Machine-learning estimates (not simulated directly):

With ML-HSE06 + spin-orbit coupling, we obtain for a ZnTe0.875S0.125/CdTe0.375Se0.625 heterostructure, (001) orientation, at the in-plane lattice constant of Zn0.375Cd0.625Se (remark: this method failed a lab check) an Ev(ZnS0.125Te0.875) - Ev(CdSe0.625Te0.375) of 0.18 eV.
With ML-r2SCAN with HSE06 band edges, we obtain for a HfNi2Ga contact to ZnSe(001) (remark: this method failed a lab check) a ΦBn of 0.96 eV.
With ML-r2SCAN+rVV10, we obtain for a (201) slab of Pd5Cu2 [No. 15] an E_vac − EF of 5.16 eV.
Calculations on Tl(0001) on top of TiSi2(010) (C49 type) with ML-r2SCAN+rVV10 (remark: this method failed a lab check) yield a work of separation (WoS) of 1.18 J/m^2.
Calculations on Pnma SrSnO3(001) on P-3m1 CaMg2N2(0001) with ML-r2SCAN+rVV10 (remark: this method failed a lab check) yield a work of interfacial separation of 1.39 J/m^2.
Calculations on ZnMnTiS4 [No. 74] with ML-DFT-PBEsol yield an intrinsic resistivity at 300 K of 98 μΩ·cm.
With ML-r2SCAN+rVV10, we obtain for Pt(111) on top of anti-anatase-structured Mo2N(100) (remark: this method failed a lab check) a work of separation (WoS) of 4.07 J/m^2.
Calculations on Zn31CuSe16O16 [No. 8] with ML-DFT-r2SCAN yield a formation energy per atom of -1.12 eV atom⁻¹.
Calculations on Np2Co2In [No. 127] with ML-DFT-r2SCAN yield a ħω_p of 2.42 eV.
Calculations on CoMnSb2O6 [Pm] with ML-r2SCAN+U yield a shear elastic modulus of 34.9 GPa.
With ML-r2SCAN and r2SCAN+rVV10, we obtain for TlHgBr3 [P-31m] a high-frequency dielectric constant ε∞ of 4.68.
Calculations on BaSrS3 [No. 11] with ML-DFT-r2SCAN yield a predicted Eg of 1.88 eV.
Calculations on NaSnO3 [No. 201] with ML-DFT-r2SCAN yield a shear elastic modulus of 41.1 GPa.
With ML-DFT-r2SCAN, we obtain for Y3Hg2TiS8 [No. 2] an effective mass (holes) of 6.9 m0.
Calculations on LuAlO3 (LuAP) [No. 167] with ML-DFT-r2SCAN yield a r2SCAN electronic dielectric constant of 3.90.
Calculations on P vacancy in VCu3Si8P12 [P1] with ML-DD-RSH-CAM (remark: further charges may be stable) yield a charge-state transition level (+1/0) referenced to the VBM of 0.38 eV.
Calculations on CePtSb [F-43m] with ML-DFT-r2SCAN yield a shear elastic modulus of 39.5 GPa.
Calculations on melt-quenched amorphous B2O3-Al2O3-SrO (20.4 mol% Al2O3 and 5.8 mol% SrO, balance B2O3) with ML-r2SCAN+rVV10 (remark: a learned potential made the glass) yield an elastic modulus of 43.5 GPa.
With ML-DFT-r2SCAN, we obtain for the (11-22) surface of BaNbO2N [P31] (from the bulk band edges) an ionisation energy of 4.98 eV.
Calculations on Fm-3m NdSe(100) on Pnma ScAlO3(001) with ML-r2SCAN+rVV10 with HSE06 band edges (remark: this method failed a lab check; 4f levels left out) yield a ΦBn of 1.96 eV.
Calculations on O vacancy in SnGe2O6 [C2/c] (in the growth that favours it most) with ML-r2SCAN with HSE06 band edges (remark: further charges may be stable) yield a midgap formation energy of 0.07 eV.
Calculations on a Sr0.5Pb0.5Sn0.75Ti0.25O3/SrSnO3 heterostructure, (001) orientation, at the in-plane lattice constant of BaSnO3 with an ML model of a dielectric-dependent hybrid + spin-orbit coupling (remark: this method failed a lab check) yield an Ev(Sr0.5Pb0.5Sn0.75Ti0.25O3) - Ev(SrSnO3) of 1.11 eV.
Calculations on interstitial H in Ca2Ta2O7 [Fd-3m] with an ML model of the study of a defect (r2SCAN, against HSE06's band edges, with one trapped carrier's self-interaction removed) (remark: further charges may be stable) yield a defect formation enthalpy at mid-gap EF under the growth conditions most favourable to the defect of 0.60 eV.
With ML-r2SCAN+rVV10, we obtain for melt-quenched amorphous ZnO-GeO2-Ga2O3 (25 mol% GeO2 and 8.7 mol% Ga2O3, balance ZnO) (remark: a learned potential made the glass) an elastic modulus of 87 GPa.
With ML-r2SCAN+rVV10 with HSE06 band edges, we obtain for an AlN(0001)B/Cs2S3(110) stack an Ev(AlN) - Ev(Cs2S3) of -1.51 eV.
Calculations on Li2Ca18Ga4CoAu15 [No. 35] with ML-DFT-r2SCAN yield a predicted Eg of 0.00 eV.
With an ML model of a dielectric-dependent hybrid + spin-orbit coupling, we obtain for a β-In0.5Al0.5GaO3/β-Al1.5In0.25Ga0.25O3 heterostructure, (001) orientation, at the in-plane lattice constant of β-AlGaO3 (remark: this method failed a lab check) an Ec(β-Al1.5In0.25Ga0.25O3) - Ec(β-Al0.5In0.5GaO3) of 1.02 eV.
Calculations on Ni2GaSbO6 [No. 146] with ML-r2SCAN+U yield an effective mass (holes) of 6.7 m0.
Calculations on MoNi13Zn2 [No. 139] with ML-DFT-r2SCAN yield a ħω_p of 2.82 eV.
With ML-DFT-r2SCAN, we obtain for a (30-32) slab of HoInSn [No. 189] a specific surface energy of 0.64 J/m^2.
With ML-r2SCAN+U, we obtain for KSbOCl3 [No. 12] a compression modulus of 18.5 GPa.
Calculations on V2ZnFe4NiO11 [No. 2] with ML-r2SCAN+U yield a shear elastic modulus of 65 GPa.